# A fitted model's guesses for possibly hypothetical materials (not first-principles results)

* Sr<sub>4</sub>Sb<sub>2</sub>Te (space group I-42d), neutral missing Te atom, Te-rich: ML-r²SCAN+rVV10 E<sub>form</sub> 4.6 eV
* InHf<sub>4</sub>Sn<sub>2</sub>C<sub>3</sub> (space group R-3m), neutral missing In atom, In-rich: ML-r2SCAN E<sub>form</sub> 1.4 eV
* V2SnC (space group P63/mmc), neutral Sn vacancy, Sn-rich: ML-PBEsol E<sub>form</sub> 1.2 eV
* La<sub>3</sub>AlS<sub>6</sub> (space group Cmc2<sub>1</sub>), neutral missing S atom, S-rich: ML-r²SCAN+rVV10 E<sub>form</sub> 4.4 eV